Cu2CaO3 (P21, monoclinic)
functional: ML-PBEsol+U
optical permittivity ε_opt: 7.18

VLa2MoO8 (P2)
functional: ML-HSE
optical permittivity ε_opt: 4.61

Ba2Si10Ge3Te25 (C2/m, monoclinic)
functional: ML-r²SCAN
ε∞ (r2SCAN): 8.3

LaAuN2 (C2/c)
functional: ML-r²SCAN
optical permittivity ε_opt: 8.8

Ba3(VO4)2 (C2/c)
functional: ML-r²SCAN
optical permittivity ε_opt: 3.49

CsRb2SiF7 (P4/mbm)
functional: ML-HSE
optical permittivity ε_opt: 2.03

BaBi2Si3O9(TeO3) (P213)
functional: ML-r2SCANh
optical permittivity ε_opt: 3.60

CaFeGe2O6 (C2/c)
functional: ML-r2SCAN+U and PBEsol+U
optical permittivity ε_opt: 3.84

TaSn2Ba3KO10 (I4mm, tetragonal)
functional: ML-HSE
optical permittivity ε_opt: 3.85

W3Al3La4Sr3N15 (C2/c, monoclinic)
functional: ML-r²SCAN
ε∞ (r2SCAN): 5.92

C12H6O3 (C2/c, monoclinic)
functional: ML-HSE
optical permittivity ε_opt: 3.25

ThZr3O8 (P1)
functional: ML-HSE
optical permittivity ε_opt: 4.54